I4/mcm CuAl2(110) on Cm ScAl3N4(010) [wurtzite (11-20)] by ML-r2SCAN+rVV10 => shortest distance across the interface 1.9 Å
cubic InP(110) with a hexagonal Na3Sb(10-10) overlayer by ML-r2SCAN+rVV10 => shortest distance across the interface 2.7 Å
KTbO2(10-11) (R-3m) with a cubic ZnAl2O4(100) overlayer by ML-r2SCAN+rVV10 => shortest distance across the interface 1.8 Å
Fm-3m SnF3(110) on Pm-3m LaAlO3(110), fit 4 by ML-r2SCAN+rVV10 => shortest distance across the interface 1.9 Å
monoclinic Ta2O5(110) with an orthorhombic IrSi(101) overlayer by ML-r2SCAN+rVV10 => shortest distance across the interface 1.7 Å
P-4m2 CdZnTe2(100) [zincblende (110)] on Pnnm Ti2Se(010) by ML-r2SCAN+rVV10 => shortest distance across the interface 2.6 Å
cubic BeSe(110) with a cubic MgS(100) overlayer by ML-r2SCAN+rVV10 => shortest distance across the interface 2.3 Å
trigonal SrMg2As2(0001) with an orthorhombic InVO4(010) overlayer by ML-r2SCAN+rVV10 => shortest distance across the interface 1.9 Å